Properties predicted by machine learning for materials that may not exist (not calculations):

At the ML-HSEsol level, CsAu2As (Cmcm) shows a static dielectric constant κ of 10.5. According to ML-r2SCAN meta-GGA, triclinic Dy<sub>3</sub>NTe<sub>3</sub> (#2) has a formation enthalpy of -1.79 eV per atom. At the ML-r2SCAN meta-GGA level, orthorhombic BaFeIn<sub>4</sub> (#51) (remark: without LO-TO splitting) shows a highest phonon wavenumber at q = 0 (without LO–TO splitting) of 222 1/cm. According to ML-r2SCAN+rVV10, Ni2InAs (Pbcm) has a formation enthalpy of -0.29 eV per atom.